Learned estimates of DFT results for known or invented materials (not calculations):

| compound | method | remark | gravimetric density [g/cm^3] |
|---|---|---|---|
| amorphous S65As20Ga15 oxide | ML-r2SCAN+rVV10 | a learned potential made the glass | 3.26 |
| amorphous Ti-Fe-B (32 at.% Fe and 24 at.% B, balance Ti) | ML-r2SCAN meta-GGA | a learned potential made the glass | 5.58 |
| amorphous Al31As61Sn8 | ML-r2SCAN+rVV10 | a learned potential made the glass | 4.63 |
| amorphous Ta<sub>2</sub>O<sub>5</sub>-doped SiO<sub>2</sub> (4.7 mol% Ta<sub>2</sub>O<sub>5</sub>) | ML-r2SCAN+rVV10 | a learned potential made the glass | 2.69 |
| amorphous SiYAlON (25.4 at.% Si, 7.5 at.% Y, 4.5 at.% Al, 50.8 at.% O and 11.9 at.% N) | ML-r2SCAN+rVV10 | a learned potential made the glass | 3.19 |
| amorphous Se-Te-Ga-Ge (12 at.% Te, 11 at.% Ga and 8 at.% Ge, balance Se) | ML-r2SCAN+rVV10 | a learned potential made the glass | 4.57 |
| amorphous Zr-B-C (10 at.% B and 7 at.% C, balance Zr) | ML-r2SCAN meta-GGA | a learned potential made the glass | 6.32 |
| amorphous Ti-Te-S (28 at.% Te and 9 at.% S, balance Ti) | ML-r2SCAN+rVV10 | a learned potential made the glass | 5.23 |
| amorphous B-doped Al₂O₃ (18 cation % B) | ML-r2SCAN+rVV10 | a learned potential made the glass | 2.99 |
| amorphous Se-Ta-Si-La (23 at.% Ta, 21 at.% Si and 7 at.% La, balance Se) | ML-r2SCAN+rVV10 | a learned potential made the glass | 6.46 |
| amorphous In96Zn4 oxide | ML-r2SCAN+rVV10 | a learned potential made the glass | 6.87 |
| amorphous zirconium yttrium hafnium silicon oxide (Zr₀.₃₈Y₀.₃₂Hf₀.₁₉Si₀.₁₁O₁.₈₄) | ML-r2SCAN+rVV10 | a learned potential made the glass | 5.88 |